These notes report only estimates from a machine-learned model of what the named methods would give, not calculations or measurements. Some random noise has been added.

Using ML-estimated r2SCAN meta-GGA, we find that the relaxed separation energy per unit area for the Cu(111)/TiN(001) junction incorporating 12.6 atoms/nm² of B (remark: not checked against measurements) is 2.0 J m⁻².
As for Li on Sr's site next to W on Ti's site in tetragonal SrTiO3 (I4/mcm), the E_bind (neutral pair from neutral constituents, energy released on pairing) with ML-estimated HSE06 hybrid DFT comes out at about 1.08 eV.
ML-estimated HSE06 hybrid DFT binding energy of the complex (isolated defects minus complex) for neutral defects for the platinum-ruthenium pair (Ptᵢ–Ru(B)) in cubic boron monoarsenide (F4̄3m, No. 216): 1.9 eV.
With ML-estimated HSE06 hybrid DFT, the complex binding energy (neutral defects, positive = bound) for Fe on Si's site next to Zr on Si's site in zinc-blende SiGe (F-43m, an ordered alloy) is 0.76 eV.
Turning to interstitial vanadium at the interface of Nb3Ge on Si(001) (remark: an idealized interface), the ML-estimated r2SCAN meta-GGA segregation energy per dopant atom amounts to -1.85 eV.
The short answer is that the ML-estimated r2SCAN meta-GGA best-site segregation energy for Cr at an interstitial site at an interface site in the Y3Si5/Ge(110) stack (remark: an idealized interface) is -2.0 eV.
The short answer is that the ML-estimated r2SCAN+rVV10 relaxed separation energy per unit area for Cr(110) deposited over N at 4.9 atoms per nm² on α-cristobalite-structured SiO2(101) (remark: this method failed a lab check: a work of adhesion's change between two substrates) is 0.4 J m⁻².
Evaluating the trapping energy (energy released when the neutral cluster binds one more neutral interstitial) for the complex formed when a single Ni interstitial joins a complex of one vacancy and two Al on adjoining lattice sites in germanium (Ge) with ML-estimated HSE06 hybrid DFT gives 2.49 eV.
The ML-estimated r2SCAN+rVV10 result for the relaxed separation work (lower of the values for leaving the impurity on the film or on the substrate) of an interface holding B at a dose of 1.9e14 cm^-2 between CuAu(101) and Nb2C(01-11) (remark: this method has passed no lab check, and failed one on pairs that react) is 3.44 J m⁻².
Result for one Co atom in an interstitial position located at the Si(110)/Ga (α-gallium) boundary (remark: an idealized interface), ML-estimated r2SCAN meta-GGA level, minimum segregation energy (interface minus semiconductor interior, at the most favourable site): -2.3 eV.
Question: For substitutional P sitting between the Al2O3 film and the Si3Ge(001) surface (remark: an idealized interface; a learned potential made the glass), what is the segregation energy (minimum dopant energy over interface sites minus its energy within the semiconductor) in ML-estimated r2SCAN meta-GGA? Answer: -0.8 eV.
In the case of Nb(110) deposited over 3.9 C atoms per square nanometre on Ti-terminated Ti2AlN(0001) (remark: this method has passed no lab check, and failed one on pairs that react), the interfacial work of separation from ML-estimated r2SCAN+rVV10 is 5.6 J m⁻².
Evaluating the E_bind for neutral pair from neutral constituents (> 0 is attractive) for the Sn_Ge–N_i complex in zinc-blende Si0.5Ge0.5 (compositionally ordered alloy) with ML-estimated HSE06 hybrid DFT gives 0.18 eV.
